# Machine-learning estimates for real and hypothetical materials (not simulated directly)

[ML-r2SCAN+rVV10] chromium tin selenide (CrSn3Se6) (R3, no. 146): Fermi velocity v_F (rms) = 2.69 ×10⁵ m/s
[ML-r2SCAN+U] NiCu2(AsO4)3 (F-43m, no. 216): Fermi velocity v_F (rms) = 1.09 ×10⁵ m/s
[ML-r2SCAN meta-GGA] tantalum manganese silicide (Ta2Mn3Si) (P-62m, no. 189): Fermi velocity v_F (rms) = 2.01 ×10⁵ m/s
[ML-r2SCAN meta-GGA] Hf5Ba3S (P63/mcm): Fermi velocity v_F (rms) = 2.39 ×10⁵ m/s
[ML-r2SCAN meta-GGA] Hf2CoRuPt2Rh2 (R3m, no. 160): Fermi velocity v_F (rms) = 4.03 ×10⁵ m/s
[ML-r2SCAN meta-GGA] Mg15CrIn4Fe2 (Pm): Fermi velocity v_F (rms) = 4.95 ×10⁵ m/s
[ML-r2SCAN meta-GGA] Ba2NiZnN (P4/mmm): Fermi velocity v_F (rms) = 4.59 ×10⁵ m/s
[ML-r2SCAN meta-GGA] La-In compound LaIn2 (P6/mmm, no. 191): Fermi velocity v_F (rms) = 5.80 ×10⁵ m/s